Neural-network predictions for materials that may not exist:

ML-r2SCAN gives crystalline Au3Ta on amorphous HfSiO4 (remark: a learned potential made the glass) a W_sep (unrelaxed) of 1.23 J/m2.
ML-r2SCAN gives Ca3W deposited on a-SiO2 (remark: a learned potential made the glass) a W_sep (unrelaxed) of 3.11 J/m2.
ML-r2SCAN predicts that BiSi on amorphous HfSiO4 (remark: a learned potential made the glass) has a W_sep (unrelaxed) of 0.33 J/m2.
ML-r2SCAN gives Ca3Ta deposited on a-HfO2 (remark: a learned potential made the glass) a W_sep (unrelaxed) of 2.95 J/m2.
ML-r2SCAN predicts that AgV deposited on a-HfO2 (remark: a learned potential made the glass) has a W_sep (unrelaxed) of 0.97 J/m2.
ML-r2SCAN gives Mg3Os deposited on a-ZrO2 (remark: a learned potential made the glass) a W_sep (unrelaxed) of 2.03 J/m2.
ML-r2SCAN predicts that crystalline Lu3GaN4 deposited on a-HfO2, with 2 interfacial O atoms per nm² (remark: a learned potential made the glass) has a W_sep (unrelaxed) of 3.78 J/m2.
ML-r2SCAN predicts that crystalline TaW deposited on a-ZrO2 (remark: a learned potential made the glass) has a W_sep (unrelaxed) of 3.58 J/m2.
ML-r2SCAN predicts that Mn3W deposited on a-Al2O3 (remark: a learned potential made the glass) has a W_sep (unrelaxed) of 2.32 J/m2.
ML-r2SCAN predicts that Tc3Ru deposited on a-Al2O3 (remark: a learned potential made the glass) has a W_sep (unrelaxed) of 2.01 J/m2.
ML-r2SCAN gives Ta3Cr deposited on a-ZrO2 (remark: a learned potential made the glass) a W_sep (unrelaxed) of 3.57 J/m2.
ML-r2SCAN gives Mn3Ir deposited on a-ZrO2 (remark: a learned potential made the glass) a W_sep (unrelaxed) of 2.65 J/m2.
ML-r2SCAN gives crystalline VC deposited on a-Al2O3 (remark: a learned potential made the glass) a W_sep (unrelaxed) of 0.85 J/m2.
ML-r2SCAN predicts that CaSi on amorphous SiO2 (remark: a learned potential made the glass) has a W_sep (unrelaxed) of 2.01 J/m2.
ML-r2SCAN gives ZnSi deposited on a-HfSiO4 (remark: a learned potential made the glass) a W_sep (unrelaxed) of 0.83 J/m2.
ML-r2SCAN predicts that largely disordered Zr3Hf on amorphous ZrO2 with 2 O/nm² between them (remark: a learned potential made the glass) has a W_sep (unrelaxed) of 4.35 J/m2.
ML-r2SCAN predicts that Pt3Re deposited on a-HfO2 (remark: a learned potential made the glass) has a W_sep (unrelaxed) of 1.66 J/m2.
ML-r2SCAN gives Be3Mo on amorphous Al2O3 (remark: a learned potential made the glass) a W_sep (unrelaxed) of 2.69 J/m2.
ML-r2SCAN gives AuMn deposited on a-HfSiO4 (remark: a learned potential made the glass) a W_sep (unrelaxed) of 0.39 J/m2.
ML-r2SCAN predicts that largely disordered MoY deposited on a-HfO2, with 7 interfacial O atoms per nm² (remark: a learned potential made the glass) has a W_sep (unrelaxed) of 3.61 J/m2.
ML-r2SCAN gives AlTa on amorphous ZrO2 (remark: a learned potential made the glass) a W_sep (unrelaxed) of 2.38 J/m2.
ML-r2SCAN predicts that crystalline NiW deposited on a-ZrO2 (remark: a learned potential made the glass) has a W_sep (unrelaxed) of 3.09 J/m2.
ML-r2SCAN predicts that Bi3Y deposited on a-ZrO2 (remark: a learned potential made the glass) has a W_sep (unrelaxed) of 1.43 J/m2.
ML-r2SCAN gives Be3Co on amorphous Al2O3 (remark: a learned potential made the glass) a W_sep (unrelaxed) of 2.79 J/m2.
ML-r2SCAN predicts that Cd3Os on amorphous HfSiO4 (remark: a learned potential made the glass) has a W_sep (unrelaxed) of 0.41 J/m2.
ML-r2SCAN predicts that Ti3V on amorphous Al2O3 (remark: a learned potential made the glass) has a W_sep (unrelaxed) of 4.07 J/m2.
ML-r2SCAN gives Nb3Lu deposited on a-ZrO2 (remark: a learned potential made the glass) a W_sep (unrelaxed) of 3.97 J/m2.
ML-r2SCAN predicts that largely disordered Sr3Ir on amorphous HfO2 (remark: a learned potential made the glass) has a W_sep (unrelaxed) of 2.83 J/m2.
ML-r2SCAN predicts that Os3Sr on amorphous Al2O3 (remark: a learned potential made the glass) has a W_sep (unrelaxed) of 1.76 J/m2.
ML-r2SCAN gives Be3Mo deposited on a-SiO2 (remark: a learned potential made the glass) a W_sep (unrelaxed) of 2.18 J/m2.
ML-r2SCAN predicts that crystalline YN deposited on a-ZrO2, with 4.5 interfacial O atoms per nm² (remark: a learned potential made the glass) has a W_sep (unrelaxed) of 4.20 J/m2.
ML-r2SCAN predicts that crystalline Ta3TiN4 on amorphous Al2O3 with 7 O/nm² between them (remark: a learned potential made the glass) has a W_sep (unrelaxed) of 3.86 J/m2.